Predictions of a model fitted to DFT for real and hypothetical materials

Crystal & Functional & Remark & Hole barrier height [eV] \\
\hline
Nb(110) on an As₂Te₃(100) substrate & ML-r2SCAN+rVV10 with HSE06 band edges & this method failed a lab check & 0.43 \\